These calculated values have been blurred a little, so none is exact.

Applied to a PdH contact on AlGaN2(0001) (remark: this method failed its lab check), approximate r2SCAN with HSE06 band edges gives the barrier height ΦBn as about 2.78 eV.
For Si0.9Hf0.1O2/SiGe (remark: a learned potential made the glass; this method failed its lab check), approximate r2SCAN with hybrid band edges gives the conduction band offset (insulator relative to the semiconductor) as 3.39 eV.
Within the approximate r2SCAN+rVV10 with HSE06 band edges approximation, the barrier height ΦBn for the interface between Na(110) and BaO-terminated BaTiO3(001) takes the value about 0.20 eV.
Within approximate r2SCAN+rVV10 with HSE06 band edges, the barrier height ΦBn for the interface between Nb(110) and LiYF4(112) comes to about 3.45 eV.
Entry for monolayer h-BN on Mg(10-10): approximate r2SCAN+rVV10 with HSE06 band edges barrier height ΦBn = about 2.43 eV.
Within the approximate r2SCAN+rVV10 with HSE06 band edges approximation, the barrier height ΦBn for Pm-3m YPd3(100) on P-3m1 AgScSe2(0001) (remark: this method failed a lab check: a barrier's change between two metals on one substrate) takes the value 1.60 eV.
The entry for amorphous La0.8Dy0.2O1.5 on GaN (remark: a learned potential made the glass; this method failed a lab check: barrier for electrons; 4f levels left out) records the approximate r2SCAN with hybrid band edges conduction band offset (insulator relative to the semiconductor) as about 1.9 eV.
In approximate r2SCAN+rVV10 with HSE06 band edges, the barrier height ΦBn associated with the P4/nmm TaMoN(001)/F-43m InSb(100) contact (remark: this method failed a lab check: a barrier's change between two metals on one substrate) is about 0.00 eV.
For a system consisting of the P63mc Ru7B3(10-10)/P2/c InTaO4(010) contact (remark: this method failed a lab check: a barrier's change between two metals on one substrate), the approximate r2SCAN+rVV10 with HSE06 band edges barrier height ΦBn is 1.4 eV.
Q: What is the approximate r2SCAN+rVV10 with HSE06 band edges barrier height ΦBn for monolayer ZrNCl on W(100) (remark: this method failed a lab check: a barrier's change between two contacts, against spectra)? A: about 0.0 eV.
For the barrier height ΦBn for CuAu(101) on SrMoO4(112) (scheelite structure), the approximate r2SCAN+rVV10 with HSE06 band edges value is about 1.77 eV.
The barrier height ΦBn for a PtSn contact on 3C-SiC(001) (remark: this method failed its lab check), according to approximate r2SCAN with HSE06 band edges, is 0.63 eV.
Using approximate r2SCAN with hybrid band edges, we find that the conduction band offset (insulator relative to the semiconductor) for Ta0.6Zr0.4O2.3/GaN (remark: a learned potential made the glass; this method failed a lab check: barrier for electrons) is 1.05 eV.
At the approximate r2SCAN with HSE06 band edges level, the barrier height ΦBn for a ReSi contact on ZnO(0001) (remark: this method failed its lab check) is -0.5 eV.
